Estimates, from a fitted model

Columns: ML-estimated Debye characteristic temperature [K]; ML-estimated melting point [K]
Cr0.3Pt0.7GeTe3: 174 977
AlTlPt: 197 1190
LaNbGe3: 319 1763
ScSiGe: 464 1471
Lu2AlGa8 (P4/mmm, #123): 261 995
Ca2CuTeO6: 458 1726
La2Pt2O7: 385 1957
AgTe2 (Pa-3, #205): 162 799
LaCoSn3: 253 1277
Na0.88Sb3O0.4N3.6: 277 936
Li2Ta9Ge3Te6Se24: 185 1202
PtO(IO3)2: 234 764
CrSeCl: 251 1112
AgSiPt: 259 1266
SrInCu2SbP2: 256 1109
PrSi2Ir3: 379 2333
Tb4Mo2As5: 280 1942
EuSb3Ni: 209 1191
YVBi3: 144 1142
LiGaRh2 (Fm-3m, #225): 387 1596
Nd2ScSi1.6S0.4: 315 1871
LaZr8Ag2Te32Ir6: 177 1442
Co3Bi: 251 1207
EuTiMn5S10: 318 1364
TlAlS2 (Fd-3m): 207 1192
YbRhSi3: 335 1553
Nb1.62Ru0.38: 354 2185
Nd0.5Tb0.5: 159 1334
Bi0.9O0.1: 115 558
Ca3Ir3.6Os0.4Ge4: 237 1656
EuMgCu4: 264 1050
Y2Ni2Sn: 273 1426